Within ML-r2SCAN+rVV10, Pt(001) on Nb-ended NbB2(0001) (aluminium diboride structure) (remark: this method failed a lab check) is found to have an interfacial work of separation of 6.18 J m-2.